These calculated values have been blurred a little, so none is exact.

We consider Sb interstitial migration in ordered crystalline IGZO (+3 charge state) (remark: In r2SCAN a form with the displaced host atom further from the guest, or the host further rearranged, lies up to 0.3 eV below the lowest compact form), for which the approximate DFT-r2SCAN migration barrier along [0 1 0] is about 2.0 eV.
For diffusion of the W_Hf-Va_Hf complex in monoclinic hafnium oxide (-2 charge state) (remark: The r2SCAN search in the smaller supercell gave a path whose top lies 0.2 eV above this path's highest saddle in that same cell), we find the approximate DFT-r2SCAN energy at the top of the highest solute-atom jump to be about 3.7 eV.
We consider the VRh–ZnO(000-1) interface (remark: this method failed its lab check), for which the approximate r2SCAN with HSE06 band edges n-type Schottky barrier height is -0.50 eV.
Approximate r2SCAN+rVV10 with HSE06 band edges predicts the valence band offset (film relative to the substrate) for a film of cubic Bi4Ge3O12(100) on monoclinic TaON(100) to be -0.88 eV.
Approximate DFT-HSE06 puts the E_bind (energy released on pairing) for neutral pair from neutral constituents for an Y–H defect pair (Y_Ge–H_i) in quartz-type germanium dioxide (remark: Y_Ge can rearrange into a lower defect) at about 5.6 eV.
The 3D migration barrier obtained with approximate DFT-r2SCAN for diffusion of the Ni_Ti-Va_Ti complex in rock-salt titanium carbide (remark: The search reached its limit of time before it had tried every likely hop, so a lower path is likelier than usual; The C atoms round a vacancy of Ti can bond to each other in many ways, of which a search meets only some) is 5.77 eV.
As for an Al–Cl defect pair (Al_Zn–Cl_O) in wurtzite zinc oxide, the E_bind (energy released on pairing) for neutral pair from neutral constituents with approximate DFT-HSE06 comes out at about -0.55 eV.
Q: What is the approximate DFT-r2SCAN upper bound to the energy barrier for migration in three dimensions for F interstitial migration in hcp ruthenium? A: 0.80 eV.
The short answer is that the approximate r2SCAN with HSE06 band edges p-type Schottky barrier height for the TaSi2–Si(110) interface, with interfacial Ge (remark: this method failed its lab check) is 1.1 eV.
Evaluating the conduction band offset (film relative to the substrate) for a film of monoclinic HfO2(111) on rhombohedral LaCuO2(01-12) with approximate r2SCAN+rVV10 with HSE06 band edges gives about 0.8 eV.
Question: For a Li–vacancy defect pair (Li_Be–Va_Be) in wurtzite beryllium oxide (remark: Li_Be–v_Be can rearrange into a lower defect), what is the E_bind (energy released on pairing) for neutral pair from neutral constituents in approximate DFT-HSE06? Answer: about 1.25 eV.
Within approximate DFT-HSE06, the energy at the top of the highest solute-atom jump for diffusion of the Al_Zn-Va_Zn complex in zinc-blende ZnSe (-1 charge state) comes to about 1.25 eV.
Entry for diffusion of the Re_Ni-Va_Ni complex in fcc nickel: approximate DFT-r2SCAN solute-vacancy binding energy (positive = attractive) = about 0.14 eV.
